Learned estimates of DFT results for materials that may not exist

With ML-r²SCAN, we obtain for Mg3Sn3Sb2Br12 [P3m1] an electronic permittivity by r2SCAN of 4.8.
With ML-r²SCAN, we obtain for Ag₃ScRbFrPo₄ [P-1] an electronic permittivity by r2SCAN of 7.5.
Calculations on K₂Na₂Se₃ (potassium sodium selenide) [C2/m] with ML-r²SCAN yield an electronic permittivity by r2SCAN of 3.9.
With ML-r2SCANh, we obtain for CsAgTe (cesium silver telluride) [P-6m2] an electronic permittivity of 5.7.
Calculations on La2Ag3BiS6 [C2/m] with ML-HSE yield an electronic permittivity of 8.0.
Calculations on InLuLiNaSe₄ [Pmc2₁] with ML-HSE yield an electronic permittivity of 5.5.
With ML-r²SCAN, we obtain for GaMnAsSe [Pmn2₁] an electronic permittivity of 9.
With ML-HSE06, on the structure from r2SCAN+rVV10, we obtain for Zn₁₀Ba₆Te₁₁S₈ [Pc] an electronic permittivity in HSE06 of 6.6.
Calculations on MnInO₃ (indium manganite) [P6₃cm] with ML-HSE yield an electronic permittivity of 4.9.
With ML-HSE, we obtain for Pb₂MgO₅ (lead magnesium oxide) [Cmcm] an electronic permittivity of 4.4.
Calculations on Al₃MgSiN₅ [P2₁] with ML-r²SCAN yield an electronic permittivity by r2SCAN of 4.2.
Calculations on Cs2KRuO4 [I-4] with ML-r²SCAN yield an electronic permittivity of 3.6.
With ML-r2SCANh, we obtain for CaMgAu₄S₄ (calcium magnesium gold sulfide) [P1] an electronic permittivity of 6.0.
With ML-r²SCAN, we obtain for Ca₂Al₆O₁₁ (calcium aluminum oxide) [I-4m2] an electronic permittivity by r2SCAN of 2.9.
With ML-r²SCAN, we obtain for GaOCl [P41212] an electronic permittivity of 3.0.
With ML-HSE, we obtain for VTlBaTe₄O₁₂ [I-4] an electronic permittivity of 3.9.